Rough figures, taken from calculations and perturbed at random

formula  space group  case  method  remark  result
CuAu-I ordered As2GaIn  -  indium vacancy neighboring a zinc substitutional on gallium, modeled as an ordered alloy  approximate HSE  Zn_Ga–v_In(0) can rearrange into a lower defect; the host may rearrange around Zn_Ga–v_In(0); v_In can rearrange into a lower defect  binding energy of the complex (Fermi energy at mid-gap, positive if bound) 0.94 eV
HfO2  P21/c  La migration by the vacancy mechanism, monoclinic, on Hf's site, paired with a vacancy of Hf, charge -5  approximate HSE  -  E_mig along [0 0 1] 2.9 eV
cubic O3Y2  #206  zinc substitutional on yttrium  approximate HSE  the host may rearrange around Zn_Y(+1)  E_c − ε(+/0) 4.95 eV
Ag  Fm-3m  Au migration by the vacancy mechanism, fcc, on Ag's site, paired with a vacancy of Ag  approximate r²SCAN  -  3D migration energy barrier E_m 0.68 eV
rhombohedral LiO3Ta  -  migration of the molybdenum interstitial, q = +6  approximate r²SCAN  In r2SCAN the search met a form with two or more host atoms on other elements' sites, 2.7 eV under the path's top; The lowest form's or the saddle's largest moves, in the smaller cell and then in HSE06, add up to over 0.8 Å, so HSE06's value is less sure  barrier to migration along the (0 0 1) plane 4.25 eV
quartz (O2Si)  #154  silicon vacancy neighboring a sulfur substitutional on oxygen  approximate HSE  -  ε(2+/0) − E_v 4.11 eV
diamond cubic Si  #227  antimony at a substitutional site neighboring platinum at a substitutional site  approximate HSE  -  ε(0/−) − E_v 0.89 eV
ordered ferroelectric HfO4Zr  -  migration of the nitrogen interstitial, q = +3  approximate r²SCAN  -  E_mig along [1 -1 0] 0.91 eV
rhombohedral LaAlO3  R-3c  Ca on La's site next to F on O's site  approximate HSE  -  binding energy of the complex (neutral defects, positive if bound) 5.62 eV
wurtzite GaN  #186  lithium interstitial neighboring a carbon substitutional on nitrogen  approximate HSE  -  ε(+/0) − E_v 0.54 eV
anatase O2Ti  -  titanium-vacancy-assisted migration of titanium-site gallium, q = -5  approximate r²SCAN  The guest and the vacancy have formal charges of one sign, so they may repel, and be kept together only by the definition  E_mig along [0 1 0] 1.69 eV
ZrSiO4  I41/amd  S migration by the vacancy mechanism, zircon-type, on O's site, paired with a vacancy of O, charge +2  approximate r²SCAN  -  3D migration energy barrier E_m 2.59 eV
monoclinic O2Zr  -  gallium substitutional on zirconium neighboring an aluminum substitutional on zirconium  approximate HSE  the host may rearrange around Al_Zr–Ga_Zr(+1); the host may rearrange around Al_Zr(+1)  binding energy of the complex (Al_Zr⁺ + Ga_Zr⁰ ⇌ (Al_Zr-Ga_Zr)⁺, positive if bound) 1.72 eV
alpha-Al2O3  -  hydrogen interstitial neighboring a calcium substitutional on aluminum  approximate HSE  -  binding energy of the complex (neutral defects, positive if bound) 6.36 eV
3C-CSi  -  silicon-vacancy-assisted migration of silicon-site selenium, q = 0, unpaired electrons: 2  approximate r²SCAN  In r2SCAN the search met a form with two or more host atoms on other elements' sites, 1.6 eV under the path's top  3D migration energy barrier E_m 5.43 eV
monoclinic Ga2O3  -  interstitial oxygen neighboring interstitial oxygen  approximate HSE  -  binding energy of the complex (O_i⁰ + O_i⁰ ⇌ (O_i-O_i)⁰, positive if bound) -0.1 eV
zinc-blende GaSb  -  gallium-vacancy-assisted migration of gallium-site germanium, q = -2  approximate HSE  -  3D migration energy barrier E_m 2.41 eV
GaP  F-43m  Sb migration by the interstitial mechanism, zinc-blende, charge -1  approximate HSE  -  3D migration energy barrier E_m 1.7 eV
In2O3  Ia-3  Ti migration by the vacancy mechanism, bixbyite, on In's site, paired with a vacancy of In, charge -2  approximate HSE  The lowest form's or the saddle's largest moves, in the smaller cell and then in HSE06, add up to over 0.8 Å, so HSE06's value is less sure  3D migration energy barrier E_m 2.47 eV
HfO4Si  #141  boron substitutional on silicon neighboring a boron substitutional on silicon  approximate HSE  the host may rearrange around B_Si–B_Si(0)  binding energy of the complex (neutral defects, positive if bound) 1.05 eV
wurtzite OZn  -  migration of the tantalum interstitial, q = +5  approximate r²SCAN  In r2SCAN a form with the displaced host atom further from the guest, or the host further rearranged, lies up to 0.8 eV below the lowest compact form  barrier to migration along the (0 0 1) plane 0.75 eV
zinc-blende InP  F-43m  Be on In's site next to P on In's site  approximate HSE  -  ε(+/0) − E_v 0.57 eV
SiGe  F-43m  Hf migration by the interstitial mechanism, ordered zinc-blende, charge 0, unpaired electrons: 2  approximate r²SCAN  If the spin changes on the way, to 0 unpaired electrons, the barrier in HSE06 could be as low as 1.75 eV  3D migration energy barrier E_m 1.73 eV
cubic AsB  -  boron vacancy neighboring antisite arsenic on the boron sublattice  approximate HSE  -  binding energy of the complex (As_B⁺ + V_B²⁻ ⇌ (As_B-V_B)⁻, positive if bound) 2.36 eV
AlN  P63mc  Mg migration by the interstitial mechanism, wurtzite, charge +2  approximate HSE  -  barrier to migration along the (0 0 1) plane 1.48 eV
beta-Si3N4  P63/m  vacancy of Si next to interstitial O  approximate HSE  v_Si–O_i(0) can rearrange into a lower defect; v_Si–O_i(-1) can rearrange into a lower defect; v_Si–O_i can rearrange into a lower defect  ε(0/−) − E_v 2.1 eV
tetragonal O3SrTi  -  titanium–oxygen divacancy  approximate HSE  sensitive to the host's soft mode; the perfect host can distort, which the reference lacks; v_Ti can rearrange into a lower defect  binding energy of the complex (Fermi energy at the conduction band edge, positive if bound) 1.14 eV
fluorite-type NiSi2  -  migration of the helium interstitial  approximate r²SCAN  -  3D migration energy barrier E_m 3.84 eV
sinoite (N2OSi2)  -  phosphorus substitutional on silicon neighboring an aluminum substitutional on silicon  approximate HSE  -  ε(0/2−) − E_v 5.28 eV
bulk 2H-S2W  -  migration of the hafnium interstitial, q = 0  approximate r²SCAN  In r2SCAN a form with the displaced host atom further from the guest, or the host further rearranged, lies up to 0.2 eV below the lowest compact form; If the spin changes on the way, to 2 unpaired electrons, the barrier in r2SCAN could be as low as 0.64 eV; If the spin changes on the way, to 2 unpaired electrons, the barrier in HSE06 could be as low as 0.69 eV  barrier to migration along the (0 0 1) plane 0.68 eV
rhombohedral FOY  -  migration of the manganese interstitial, q = +3, unpaired electrons: 4  approximate HSE  r2SCAN's barrier changed by +0.32 eV from the smaller supercell to the larger, so it may not be converged in the cell's size; In r2SCAN a form with the displaced host atom further from the guest, or the host further rearranged, lies up to 0.4 eV below the lowest compact form; In r2SCAN the search met a form with two or more host atoms on other elements' sites, 2.9 eV under the path's top; The r2SCAN search in 96 sites also met a path whose top is at only about 2.0 eV; The lowest form's or the saddle's largest moves, in the smaller cell and then in HSE06, add up to over 0.8 Å, so HSE06's value is less sure  barrier to migration along the (0 0 1) plane 2.21 eV
A-type La2O3  -  silicon substitutional on lanthanum neighboring a germanium substitutional on lanthanum  approximate HSE  -  binding energy of the complex (neutral defects, positive if bound) 2.31 eV